ML-r2SCAN meta-GGA gives neutral Va(Sr) in strontium iron nitride (Sr₈Fe₃N₈) [P4/nmm, no. 129] (Sr-rich) a formation enthalpy of 2.31 eV.
ML-r2SCAN meta-GGA predicts that the interface between V₃Ni and a-HfO₂ (remark: a learned potential made the glass; this method failed a lab check) has an effective work function (EWF) of 3.87 eV.
ML-r²SCAN+rVV10 with HSE06 band edges gives P6/mmm ZrB2(0001) on P4/ncc Sr3SiO5(101) (remark: this method failed a lab check) an Ec − EF at the interface of 1.99 eV.
ML-r2SCAN meta-GGA predicts that YHfPd6 [P4/mmm] has a predicted energy band gap of 0.00 eV.
ML-r²SCAN+rVV10 gives melt-quenched amorphous Ge₁₃As₄₀Se₄₇ (remark: a learned potential made the glass) a dens. of 4.41 g/cc.
ML-r2SCAN meta-GGA predicts that neutral Va(O) in barium holmium vanadium oxide (Ba₂HoVO₆) [I4/mmm, no. 139] (O-rich) has a formation enthalpy of 3.85 eV.
ML-r2SCAN meta-GGA predicts that a (025)-oriented surface of Ba₃Zn intermetallic [Cmcm, no. 63] has a vacuum work function of 2.38 eV.
ML-r²SCAN with HSE06 band edges predicts that Snᵢ in radium tin oxide (RaSnO₃) [Pnma, no. 62] (remark: further charges may be stable) has a (+/0) defect level above the top of the valence band of 2.81 eV.
ML-HSE06 hybrid DFT gives C₉H₆Br₃P [P1̄, no. 2] a predicted energy band gap of 4.10 eV.
ML-r²SCAN+rVV10 gives Im-3m Ra(110) on I4/mmm BaO2(110) (remark: this method failed a lab check) a work of separation (WoS) of 1.83 J/m^2.
ML-r2SCAN meta-GGA gives a (310)-oriented surface of TmAgSn intermetallic [F4̄3m, no. 216] a vacuum work function of 3.75 eV.
ML-r2SCAN meta-GGA gives a (011̄5)-oriented surface of chromium scandium silicide (CrSc₄Si₃) [R3̄m, no. 166] a vacuum work function of 3.56 eV.
ML-r²SCAN+rVV10 gives Ca2 Ge2 Sb9 Se22 Y3 [I2₁2₁2₁, no. 24] (at 300 K) a lattice thermal conductivity without isotope scattering of 0.51 W m-1 K-1.
ML-r2SCAN meta-GGA gives the (201) surface of Ba10Ru2O13 [Cmmm] a surface energy per unit area of 0.57 J/m^2.
ML-r2SCAN meta-GGA gives melt-quenched amorphous (SiO₂)₀.₆₅₈(Y₂O₃)₀.₃₁₅(Ta₂O₅)₀.₀₂₇ (remark: a learned potential made the glass) a ΔE_form of -3.35 eV atom⁻¹.
ML-HSE06 + SOC gives the junction between MgSTe (Te fraction 0.5625) and GaSb on a (001) InP substrate (remark: this method failed a lab check) a conduction-band edge of GaSb above that of MgS₀.₄₃₇₅Te₀.₅₆₂₅ of -0.31 eV.
ML-r2SCAN meta-GGA predicts that K solute in Ni at 600 K has a ΔG_seg at grain boundaries of -2.01 eV.
ML-HSE06 hybrid DFT gives lanthanum tin bismuth selenide (La₄SnBiSe₂) [P2/m, no. 10] a predicted energy band gap of 0.00 eV.
ML-r2SCAN meta-GGA predicts that lanthanum molybdenum oxide (La₂MoO₆) [P1̄, no. 2] (at 300 K) has a lattice thermal conductivity without isotope scattering of 2.33 W m-1 K-1.
ML-r2SCAN meta-GGA predicts that an amorphous SiO₂/HfO₂ gate stack with 50% B–50% Th oxide dipole layer (remark: a learned potential made the glass; this method failed a lab check; the HfO2 is largely crystalline) has a Vth change of -0.330 V.
ML-r²SCAN with HSE06 band edges gives Va(Bi) in Ba4 Bi1 Cl1 K1 O8 Ru1 [P1, no. 1] (remark: further charges may be stable) a (+/0) defect level above the top of the valence band of 0.66 eV.
ML-r²SCAN+rVV10 predicts that NbN(100) (Fm3̄m) on PrScO₃(101) (Pnma) (remark: this method failed a lab check) has a work of separation (WoS) of 1.70 J/m^2.
ML-r²SCAN+rVV10 with HSE06 band edges predicts that Y₂Si₂O₇(111) with a TiAl(101) overlayer has an Ec − EF at the interface of 1.83 eV.
ML-r2SCAN meta-GGA gives amorphous Si60B24Al16 oxide (remark: a learned potential made the glass) a low-frequency dielectric constant of 4.04.